Source of all values: a machine-learned model estimating the named method's output, not calculations or measurements. Some random noise has been added.

Result for the Sb (arsenic type)/Ge(110) interface with H at an interstitial site (remark: an idealized interface), ML-r2SCAN level, bulk-to-interface transfer energy (dopant energy at the best interface site minus that in the semiconductor): -0.7 eV.
Note that the ML-r2SCAN segregation energy (best interface site versus semiconductor bulk, negative values favour pile-up) for one S atom in place of a host Si atom at an interface site in the Au2Ga (relaxed from COD 1510410)/Si(001) stack (remark: an idealized interface) is -1.8 eV.
Based on ML-r2SCAN, the segregation energy per dopant atom for an interface between Ta2Si and Si(001) containing Ti at an interstitial site (remark: an idealized interface) is estimated at about -1.7 eV.
The interfacial segregation energy for a single B atom replacing Si placed at the ZrNi3-on-Si(001) interface (remark: an idealized interface), according to ML-r2SCAN, is -1.5 eV.
The ML-r2SCAN data give the dopant segregation energy for one vanadium atom in an interstitial position in the interfacial region of Ni2B (relaxed from COD 1511265)/Si(111) (remark: an idealized interface) as -2.1 eV.
We report the ML-r2SCAN interface segregation energy (referenced to the dopant inside the semiconductor, negative if the best interface site attracts it) for an interface between amorphous Mg0.8Al0.2O1.1 and Si(001) containing an extra Cu atom between lattice sites (remark: an idealized interface; a learned potential made the glass) as -0.5 eV.
